Formula  Space group  Case  Functional  Remark  Result
NiAl(110) on Pd2Si(11−21) (Fe2P structure)  -  -  ML-r2SCAN+rVV10  this method failed a lab check  separation work 2.98 J m-2
Ca₂Sr₂AsPH₂  P2₁/m, monoclinic  -  ML-DFT (r2SCAN)  -  high-frequency dielectric constant ε∞ (r2SCAN) 6.52
R-3m LaCuO2(01-12) on P63/mmc MoTe2(0001), fit 2  -  -  ML-r2SCAN+rVV10 with HSE06 band edges  -  hole barrier from the film into the substrate -0.50 eV
amorphous Al₂O₃/Hf₃Mn interface  -  -  ML-DFT (r2SCAN)  a learned potential made the glass; this method failed a lab check  gate electrode EWF 3.64 eV
Mg₃HgSe₄  P4̄3m, cubic  -  ML-hybrid DFT (HSE06)  -  predicted E_gap 2.31 eV
hexagonal CuS(0001)/cubic TiC(100)  -  -  ML-r2SCAN+rVV10  this method failed a lab check  ideal work of separation (W_sep) 1.46 J m-2
In0.9375Ga0.0625As/In0.1875Al0.25Ga0.5625Sb on InP(001)  -  -  ML-HSE06+SOC  this method failed a lab check  hole barrier from the first layer into the second layer -0.70 eV
MgCrPd₁₄  P4/mmm, tetragonal  (001) face  ML-DFT (r2SCAN)  -  work function 4.81 eV
Cr₃Re₄Al  Im3̄m, cubic  (310) face  ML-DFT-PBEsol  -  E_surf 3.49 J m-2
a-Se-Te-Ge-Si (42 at.% Te, 7 at.% Ge and 6 at.% Si, balance Se)  -  -  ML-r2SCAN+rVV10  a learned potential made the glass  tensile modulus 15.9 GPa
Cr₆B  P4/mmm, tetragonal  (001) face  ML-DFT (r2SCAN)  -  E_surf 2.57 J m-2
PtAs₂  Pa3̄, cubic  Se incorporated on the As sublattice (Se_As)  ML-r2SCAN with HSE06 band edges  further charges may be stable  ε(+1/0) − Ev 0.58 eV
largely disordered LaCa on amorphous HfO2 with 2 O/nm² between them  -  -  ML-DFT (r2SCAN)  a learned potential made the glass  work of separation with slabs frozen at the interface geometry 3.55 J m-2
Al₄FeGe₂Rh₄  Cmme, orthorhombic  -  ML-r2SCAN, quasi-harmonic to first order  -  direction-averaged linear expansion coefficient αL(300 K) computed with the r2SCAN functional 9.5 10⁻⁶/K
WNi₆Sb  Pmm2, orthorhombic  -  ML-DFT (r2SCAN)  -  plasma energy 3.16 eV
MgBYO4  R3m  (0001) surface  ML-r2SCAN+rVV10  -  E_surf 1.08 J m-2
a-SiAlHfON (17.7 at.% Si, 11.2 at.% Al, 9.6 at.% Hf, 41.2 at.% O and 20.3 at.% N)  -  -  ML-r2SCAN with HSE06's shift  a learned potential made the glass; this method failed a lab check  predicted Tauc optical gap 4.43 eV
Nb₃IrCr₄  Pmmm, orthorhombic  -  ML-DFT (r2SCAN)  -  predicted E_gap 0.00 eV
MnSnSb  Fmmm, orthorhombic  (111) face  ML-DFT (r2SCAN)  -  work function 4.26 eV
amorphous Te8Ga12Mg6S74  -  -  ML-r2SCAN+D3  a learned potential made the glass  predicted gap without tail states 1.42 eV
YAlI2Br4  C2  (20-1) surface  ML-DFT (r2SCAN)  -  ionization potential 6.98 eV
Gd₁₈Mg₃Al₉As₂N  Pbcm, orthorhombic  (010) face  ML-DFT (r2SCAN)  -  E_surf 1.09 J m-2
Pt₂Ga₃ on BeTe(001)  -  -  ML-DFT (r2SCAN)  -  interfacial energy σ 0.79 J m-2
amorphous La₀.₉Ta₀.₁O₁.₆ on Ga₂AsSb  -  -  ML-r2SCAN with hybrid band edges  a learned potential made the glass; this method failed a lab check  electron barrier from the semiconductor into the insulator 2.57 eV
monoclinic SrBi₂O₄(100)/half-Heusler LiZnN(110)  -  -  ML-r2SCAN+rVV10 with HSE06 band edges  -  hole barrier from the film into the substrate -1.94 eV
tetragonal MoSi₂(110)/orthorhombic TaVO₅(100)  -  -  ML-r2SCAN+rVV10 with HSE06 band edges  this method failed a lab check  n-type Schottky barrier height 0.12 eV
amorphous silicon yttrium magnesium oxide (Y/(Si+Y+Mg) = 0.29, Mg/(Si+Y+Mg) = 0.2)  -  -  ML-DFT (r2SCAN)  a learned potential made the glass  ΔE_form -3.20 eV per atom
9R perovskite BaSiO₃  -  antisite Ba on the Si sublattice (Ba_Si)  ML-DD-RSH-CAM  further charges may be stable  ε(0/-1) − Ev 1.90 eV
Mg₂RhAg₂  Cmmm, orthorhombic  -  ML-DFT-PBEsol  -  resistivity ρ at 300 K 4.8 μΩ cm
Ti₄TaN₅  Immm, orthorhombic  -  ML-DFT (r2SCAN)  -  bulk modulus B0 308 GPa
Li3InGeSbTe3S3  P-1  -  ML-hybrid DFT (HSE06)  -  predicted E_gap 1.39 eV
Ca₃MgAl₈Te₄Se₁₂  P1, triclinic  -  ML-hybrid DFT (HSE06)  -  predicted E_gap 3.38 eV